Estimated by a model fitted to DFT

wurtzite GaN [P63mc], extra Ni atom between lattice sites and K on the Ga sublattice on neighbouring sites by estimated HSE06 => neutral binding energy 2.99 eV